Properties predicted by machine learning (not calculations)

formula & method & remark & ideal work of separation [J/m^2] \\
\hline
Al(001)/Co2Si-structured Ni$_{2}$Si(210) & ML-r2SCAN+rVV10 & this method failed a lab check & 3.05 \\
Pb(111)/TiO$_{2}$(001) (brookite type) & ML-r2SCAN+rVV10 & this method failed a lab check & 0.46 \\
AgMg(110)/TiO2-terminated cubic perovskite-structured BaTiO$_{3}$(001) & ML-r2SCAN+rVV10 & this method failed a lab check & 1.48 \\
Fe(110)/M′-fergusonite-structured YTaO$_{4}$($\bar{1}$11) & ML-r2SCAN+rVV10 & this method failed a lab check & 1.42 \\
Rh(001)/zircon-structured ZrSiO$_{4}$(100) & ML-r2SCAN+rVV10 & this method failed a lab check & 1.27 \\
Sn(100)/Hf-terminated orthorhombic perovskite-structured SrHfO$_{3}$(010) & ML-r2SCAN+rVV10 & this method failed a lab check & 0.69 \\
Au(111) on CaO(001) (rock salt structure) & ML-r2SCAN+rVV10 & this method failed a lab check & 0.82 \\
Cu(111) on SnO2(101) (rutile structure) & ML-r2SCAN+rVV10 & this method failed a lab check & 1.75 \\
Tl(0001)/molybdenum disilicide-structured WSi$_{2}$(001) & ML-r2SCAN+rVV10 & this method failed a lab check & 1.42 \\
Ag(001)/CuAl2-structured Mo$_{2}$B(101) & ML-r2SCAN+rVV10 & this method failed a lab check & 2.75 \\
Ca(001) on LaB6(111) (calcium hexaboride structure) & ML-r2SCAN+rVV10 & this method failed a lab check & 1.38 \\
CuAu(101)/antifluorite-structured Li$_{2}$O(110) & ML-r2SCAN+rVV10 & this method failed a lab check & 1.01 \\
W(110)/fluorite-structured BaF$_{2}$(110) & ML-r2SCAN+rVV10 & this method failed a lab check & 0.59 \\
Sn(100) on ZnWO4(010) (wolframite structure) & ML-r2SCAN+rVV10 & this method failed a lab check & 0.44 \\
Ir(001)/Ca-terminated orthorhombic perovskite-structured CaSnO$_{3}$(010) & ML-r2SCAN+rVV10 & this method failed a lab check & 1.37 \\
Pt(111) on Si-ended Mo3Si(110) (A15 structure) & ML-r2SCAN+rVV10 & this method failed a lab check & 4.34 \\
Pb(111)/orthorhombic perovskite-structured YAlO$_{3}$(010) & ML-r2SCAN+rVV10 & this method failed a lab check & 1.20 \\
Ce(001) on In2O3(0001) (corundum structure) & ML-r2SCAN+rVV10 & this method failed a lab check & 2.89 \\
Ni(001)/scheelite-structured CaMoO$_{4}$(112) & ML-r2SCAN+rVV10 & this method failed a lab check & 1.15 \\
La(001)/rock salt-structured LiF(001) & ML-r2SCAN+rVV10 & this method failed a lab check & 0.30 \\
Ag(001)/FeSi-structured RhSi(001) & ML-r2SCAN+rVV10 & this method failed a lab check & 2.09 \\
Ir(001)/rutile-structured MgF$_{2}$(100) & ML-r2SCAN+rVV10 & this method failed a lab check & 0.44 \\
Pd(001) on Ni2B(101) (CuAl2 structure) & ML-r2SCAN+rVV10 & this method failed a lab check & 4.10 \\
Au(111)/TiSi$_{2}$(111) (C54 type) & ML-r2SCAN+rVV10 & this method failed a lab check & 2.16 \\